Estimates, from a fitted model

Table 1. Selected properties of GaN0.66As0.34. ML-estimated band gap: 1.0 electron-volts
BaZrN1.84O0.16 is characterized by an ML-estimated band-gap energy of 2.89 electron-volts.
At room temperature the ML-estimated band gap of Cu3NbS1.77Se2.23 is approximately 2.14 eV.
Property summary for Ag2Al2TeSe2.25S0.75: ML-estimated band gap, 2.2 electronvolts.
Yb0.35Tm0.65VO4 (I41/amd)    ML-estimated energy gap    3.59 eV
# room-temperature ML-estimated fundamental band gap for As9Cd13Na
value = '0.27 eV'
The reference value for the ML-estimated bandgap of K6Sb4Pb3S16 is 2.01 eV.
As a reference point, CsTb0.98Dy0.02SnS4 has an ML-estimated band gap of 2.4 eV.
N2NbS features an ML-estimated band gap E_g of 0.59 electron volts.
Under ambient conditions, P213 Fe2O12Rb2S3 has an ML-estimated band gap of 3.1 electron-volts.
Room-temperature ML-estimated energy gap of BiCl2SSc: 1.69 electron volts
yeah Na4Mn2Te0.06O4.94 has an ML-estimated energy gap of 1.79 eV